Estimated by a model fitted to DFT

compound	method	remark	work of separation [J m⁻²]
Fm-3m Al (100) on a Pm-3m CsCl (100) substrate	estimated r2SCAN+rVV10	this method failed a lab check: work of separation	0.4
P6_3/mmc Tm (0001) on a R-3m MoB2 (10-14) substrate	estimated r2SCAN+rVV10	-	3.81
F-43m HoNiSb (110) on a Fd-3m Ca2Nb2O7 (110) substrate	estimated r2SCAN+rVV10	-	0.98
rock salt-structured VC (110) covered by Li (110)	estimated r2SCAN+rVV10	this method has passed no lab check, and failed one on pairs that react	2.92
P6_422 TaSi2 (10-11) on a Pm-3m CoGa (111) substrate	estimated r2SCAN+rVV10	-	4.39
MnP-structured IrSi (011) covered by Ce (001)	estimated r2SCAN+rVV10	this method has passed no lab check, and failed one on pairs that react	3.73
Im-3m Ir3Ge7 (110) on a Fm-3m PbF2 (110) substrate	estimated r2SCAN+rVV10	this method failed a lab check: work of separation	1.06
P6/mmm NdGa2 (10-11) on an I4_1/amd Sn (110) substrate	estimated r2SCAN+rVV10	-	1.62
P4/nmm ZrSiSe (001) on a Fm-3m HfC (100) substrate	estimated r2SCAN+rVV10	-	0.63
Cmcm YGe3(010) on Fd-3m Si(100)	estimated r2SCAN+rVV10	this method failed a lab check: work of separation	3.19
Im-3m V(110) on P63mc CuI(11-20)	estimated r2SCAN+rVV10	this method failed a lab check: work of separation	1.82
Fm-3m Co (110) on a F-43m BAs (110) substrate	estimated r2SCAN+rVV10	this method failed a lab check: work of separation	3.26